crystal	symmetry	system	method	remark	result
KNbO3/KTa0.5Nb0.5O3 on NdScO3(001)	-	-	an ML model of a dielectric-dependent hybrid + SOC	this method failed a lab check	conduction band lineup (KTa0.5Nb0.5O3 measured from KNbO3) 0.27 eV
NF4I	P4/nmm, No. 129	-	ML-r²SCAN+rVV10	without LO-TO splitting	ω_max(Γ) 1409 cm⁻¹
amorphous (ZrO2)0.63(La2O3)0.205(Al2O3)0.164	-	-	ML-r²SCAN+rVV10	a learned potential made the glass	energy of formation ΔEf -3.61 eV/atom
Ba4Mg6Ge5	P4/mmm, No. 123	-	ML-r²SCAN	-	ρ(300 K) 117 μΩ cm
AuAl5Si4	I4/mmm	-	ML-r²SCAN	-	shear modulus of elasticity 35.4 GPa
RhTi2Al5	I4/mmm	(101) surface	ML-r²SCAN	-	E_vac − EF 4.30 eV
Al0.0625Ga0.9375As/Al0.5Ga0.5As heterostructure on Ge(001)	-	-	ML-HSE06 + SOC	this method failed a lab check	conduction band lineup (Al0.5Ga0.5As measured from Al0.0625Ga0.9375As) 0.33 eV
Y3EuO6	R-3, No. 148	-	ML-r²SCAN	-	electron effective mass m* 25.9 m₀
TiRu(110) deposited on AgCoO2(0001)	-	-	ML-r²SCAN+rVV10 with HSE06 band edges	this method failed a lab check	φBn 1.48 eV
GaAsSe3(021) surface	Cmc2_1, No. 36	-	ML-r²SCAN	-	ionisation energy 5.64 eV
La3Se4/3C-SiC(001) Schottky junction	-	-	ML-r²SCAN with HSE06 band edges	this method failed a lab check	φBn 0.25 eV
amorphous B0.8Hf0.2O1.37N0.15/1L-WSe2	-	-	ML-r²SCAN with hybrid band edges	a learned potential made the glass; this method failed a lab check	electron injection barrier 2.13 eV
Fm-3m ZrN(100) on P63/mmc PtSn(10-10)	-	-	ML-r²SCAN+rVV10	this method failed a lab check	separation work 1.60 J/m^2
Re(10-10) on top of Cu2O(110)	-	-	ML-r²SCAN+rVV10	this method failed a lab check	separation work 3.19 J/m^2
LaCa4Zr5	P4/mmm, No. 123	neutral missing Ca atom, calcium chemical potential at its upper limit	ML-r²SCAN	-	ΔEf 1.28 eV
BaF2(111)/TeO3(11-20)	-	-	ML-r²SCAN+rVV10 with HSE06 band edges	-	valence band lineup (BaF2 measured from TeO3) 0.21 eV